Estimates for ideal, clean interfaces

| crystal | theory | W_sep [J/m²] |
|---|---|---|
| P4/mbm RbAlF4(001) on P42/nmc HfO2(001) | estimated r2SCAN+rVV10 | 0.1 |
| Pm-3n Nb3Sn(110) on Cmcm ZrSi2(001) | estimated r2SCAN+rVV10 | 4.3 |
| CrB-type tantalum monoboride (111) with a tetragonal dititanium nitride (111) overlayer | estimated r2SCAN+rVV10 | 4.4 |
| I4/m Hf5Te4(110) on Fm-3m HoTe(100) | estimated r2SCAN+rVV10 | 0.8 |
| α-Ti3AlC2(0001) with a cubic Cu3Au(111) overlayer | estimated r2SCAN+rVV10 | 4 |
| cubic V3Sn(111) with a bcc niobium(111) overlayer | estimated r2SCAN+rVV10 | 4.6 |
| marcasite-type copper diselenide (101) with a rutile iridium oxide (100) overlayer | estimated r2SCAN+rVV10 | 1.2 |
| P63/mmc Co(10-11) on P-6m2 ZrTe(11-20) | estimated r2SCAN+rVV10 | 2.5 |